Estimated by a model fitted to DFT

{"formula": "film of TbHg (111) on Ti2Se (010)", "xc": "ML-estimated r²SCAN+rVV10", "work of separation per unit area [J m⁻²]": 2.73}
{"formula": "film of NiB (010) on Nb2C (201)", "xc": "ML-estimated r²SCAN+rVV10", "work of separation per unit area [J m⁻²]": 4.08}
{"formula": "film of Mo5Si3 (100) on YB4 (001)", "xc": "ML-estimated r²SCAN+rVV10", "work of separation per unit area [J m⁻²]": 3.98}
{"formula": "Pbcn Mo2C(101) on P42/mnm IrO2(100)", "xc": "ML-estimated r²SCAN+rVV10", "work of separation per unit area [J m⁻²]": 4.12}
{"formula": "film of Bi4Se3 (0001) on CuAl2 (101)", "xc": "ML-estimated r²SCAN+rVV10", "work of separation per unit area [J m⁻²]": 0.74}
{"formula": "film of NiTe2 (0001) on PtSi (011)", "xc": "ML-estimated r²SCAN+rVV10", "work of separation per unit area [J m⁻²]": 1.12}
{"formula": "C-ended Ti3AlC (001) (antiperovskite structure)–Zn (0001) interface", "xc": "ML-estimated r²SCAN+rVV10", "remark": "this method has passed no lab check, and failed one on pairs that react", "interface separation energy [J m⁻²]": 2.24}
{"formula": "Be(0001) on HfO2(001) (tetragonal zirconia structure)", "xc": "ML-estimated r²SCAN+rVV10", "remark": "this method failed a lab check: a work of adhesion's change between two substrates", "interface separation energy [J m⁻²]": 0.86}
{"formula": "film of V3Sn (100) on MgAl2O4 (100)", "xc": "ML-estimated r²SCAN+rVV10", "remark": "this method failed a lab check: work of separation", "work of separation per unit area [J m⁻²]": 2.19}
{"formula": "Ta-ended TaN (10−11) (tungsten carbide structure)–Ir (001) interface", "xc": "ML-estimated r²SCAN+rVV10", "remark": "this method has passed no lab check, and failed one on pairs that react", "interface separation energy [J m⁻²]": 5.92}
{"formula": "film of Re (0001) on TaSb2 (001)", "xc": "ML-estimated r²SCAN+rVV10", "work of separation per unit area [J m⁻²]": 3.79}
{"formula": "I4/mmm Pt2Si(101) on P63/mmc AlTi4N3(0001)", "xc": "ML-estimated r²SCAN+rVV10", "work of separation per unit area [J m⁻²]": 4.54}